Surrogate-model predictions

Q: What does ML-HSE give for diffusion of interstitial aluminum in rock salt MgO (singly negative)?
A: The migration barrier is 1.23 eV.

Task: estimate the surrogate r²SCAN result for diffusion of interstitial gallium in diamond-cubic Si (singly negative).
Answer: migration barrier 0.86 eV

Q: What does estimated r²SCAN give for La migration by the vacancy mechanism in BN (F-43m) (zinc-blende, on B's site, paired with a vacancy of B, charge -3)?
A: The migration barrier is 4.07 eV.

Q: What does surrogate HSE give for interstitial Cu next to interstitial Mn in HfZrO4 (Pc) (an ordered alloy) (remark: shallow levels aren't counted)?
A: The (4+/5+) level relative to the valence band maximum is 1.65 eV.